Throughout this document, values are a machine-learned model's estimates of what the named functional would produce, not calculations or measurements. Some random noise has been added.

Note that the ML-r2SCAN meta-GGA work of adhesion (energy per area to part the interface into relaxed surfaces, leaving the impurity where the energy is lower) for WSi2(001) coated with Co(0001), with a sheet density of 1.3e15 Cl atoms per cm² at the boundary (remark: not checked against measurements) is about 2.3 J m⁻².
Q: What is the ML-HSE06 hybrid DFT binding energy (positive if they attract) (between neutral defects) for a pair made of Si-site Cu and Si-site S (Cu_Si–S_Si) in zincblende SiGe (chemically ordered alloy)? A: 1.5 eV.
For the binding energy (positive if they attract) (between neutral defects) of the (V(Zn)–Ta(Zn)) defect complex in InGaZnO₄ (P2/m, alloy in an ordered configuration), ML-HSE06 hybrid DFT yields about 4.8 eV.
The ML-r2SCAN meta-GGA data give the relaxed interfacial work of separation for Ag(111) deposited over an amount of Cl equivalent to 0.58 ML on corundum-type Al2O3(0001) (remark: not checked against measurements) as 0.4 J m⁻².
For the interfacial work of separation for the interface between Sb(0001) and rutile-type TiO2(110) containing 4.2 atoms/nm² of O (remark: this method failed a lab check: a work of adhesion's change between two substrates), the ML-r2SCAN+rVV10 value is 1.0 J m⁻².
ML-HSE06 hybrid DFT predicts the binding energy Eb for neutral pair from neutral constituents (positive if bound) for a pair made of the vanadium interstitial and substitutional Pt in diamond cubic elemental silicon (Fd-3m, cubic) to be 1.8 eV.
Entry for the W(110)/Y2SiO5(-111) interface after the addition of 9.2 atoms of H per square nanometre (remark: not checked against measurements): ML-r2SCAN meta-GGA relaxed adhesion energy (work per area to split the interface, minimized over which surface keeps the impurity) = 0.6 J m⁻².
For the Nb interstitial at the boundary between Ge(100) and a film of Hf3Rh5 (remark: an idealized interface), the interface segregation energy expected from ML-r2SCAN meta-GGA is -2.45 eV.
The ML-r2SCAN meta-GGA functional places the segregation energy per atom (most stable interface position minus a position inside the semiconductor) for one In atom in place of a host Si atom at the interface of Si(110) with an overlayer of Y (hcp) (remark: an idealized interface) at about -1.12 eV.
The ML-r2SCAN meta-GGA result for the best-site segregation energy (interface minus semiconductor interior) of the Fe interstitial at an interface site in the TaNi2/Ge(111) stack (remark: an idealized interface) is -2.53 eV.
For reference, the ML-HSE06 hybrid DFT complex binding energy for neutral pair from neutral constituents (positive if bound) for the scandium–gold complex (Sc_Y–Auᵢ) in C-type Y₂O₃ is 0.6 eV.
The ML-r2SCAN+rVV10 relaxed separation work for Re(0001) on VB(111) with Cl at a coverage of 0.44 ML where the two meet (remark: this method has passed no lab check, and failed one on pairs that react) is about 1.0 J m⁻².
ML-r2SCAN meta-GGA minimum segregation energy (interface minus semiconductor interior, at the most favourable site) for a single vanadium interstitial located at the Si(100)/HfGe (FeB type) boundary (remark: an idealized interface): -1.21 eV.
If you need the interstitial trapping energy for the defect in diamond cubic Si (Fd3̄m) made by adding a single Sc interstitial to a vacancy with two As on neighbouring lattice sites (remark: all defects neutral), ML-HSE06 hybrid DFT gives 3.19 eV.
